A fitted model's guesses for known or invented materials:

Sn(100) on SrHfO3(001) (orthorhombic perovskite structure); ML-r2SCAN+rVV10 (remark: this method failed a lab check); work of separation: 0.83 J/m²
Sr(111) on top of Ta3N5(110); ML-r2SCAN+rVV10 (remark: this method failed a lab check); work of separation: 1.59 J/m²
Pt(001) on top of LaAlO3(11−20); ML-r2SCAN+rVV10 (remark: this method failed a lab check); work of separation: 1.51 J/m²
TiN(001) on CaMoO4(001) (scheelite structure); ML-r2SCAN+rVV10 (remark: this method failed a lab check); work of separation: 0.91 J/m²
CuZn(110) on top of NbC(110); ML-r2SCAN+rVV10 (remark: this method failed a lab check); work of separation: 3.26 J/m²
AgMg(110) on top of N-terminated Ti3AlN(111); ML-r2SCAN+rVV10 (remark: this method failed a lab check); work of separation: 2.18 J/m²
Ir(111) on top of Si2N2O(110); ML-r2SCAN+rVV10 (remark: this method failed a lab check); work of separation: 2.00 J/m²
Cu(001) on top of Ti-terminated Ti2AlC(0001); ML-r2SCAN+rVV10 (remark: this method failed a lab check); work of separation: 4.32 J/m²